Output of a DFT surrogate:

ML-r²SCAN+rVV10 with HSE06 band edges run on Ca2MgN2 in Cmc21, interstitial Mg (remark: further charges may be stable) finished: transition level above valence band (+1/0) = 2.80 eV
ML-DD-RSH-CAM run on CuBeGaSe3 in #8, Cu-site Ni (remark: further charges may be stable) finished: transition level above valence band (+1/0) = 1.30 eV